Estimates, from a fitted model

compound | ML-estimated average atomic volume [Å³]
CeCoAsO 16.8
Sr$_2$GdTaO$_6$ 14.3
CaIn$_4$Co 22
CuSiP$_2$O$_8$ (C2/c, #15) 11.4
Ca$_2$Fe$_2$HN$_3$ 12.8
RbFeP$_2$S$_7$ 24
Pb$_2$SeCl$_2$O$_3$ 20
Ba$_6$LaBrO$_7$ 22
H12LiMo2O14Rb3 12.5
Li$_6$Cr$_4$H$_8$O$_{13}$ 8.3
Na2ZnI4 38
K$_6$NbTlP$_4$ 30
Ba$_{0.96}$Ca$_{0.04}$CoPO$_4$F 13.1
NaZn3InTe5 31
CsCS$_{0.9}$NO$_{0.1}$ 26
Sr$_2$Cd$_4$Sb$_5$As 29
Nd$_{0.92}$Gd$_{0.08}$ 34
Na$_4$Mo$_5$H$_4$Se$_2$O$_{23}$ 13.1
CoSH$_{14}$O$_5$N$_2$F$_4$ 8.8
Cs$_2$AgTmCl$_6$ (P4/nbm, #125) 30
Zn$_2$Cu$_2$TeSO$_2$ 16.3
AsRhS 16.1
CeAl$_4$Ir (Cmcm, #63) 18.3
Ge$_4$Li$_{12}$Sn$_3$ 17.4
Na$_4$Ce$_2$TiC$_4$O$_{16}$ (C2/c, #15) 12.3
RbBaGeO$_3$F 18.4
VPFO6 14.3
Ba$_2$YLuTe$_5$ 36
SmHSeO$_5$ 12.4
Sr₃EuGaS₆ 24
Co$_5$Te$_4$Br$_2$O$_{12}$ 15.7
H14C5I2N2F4 11.8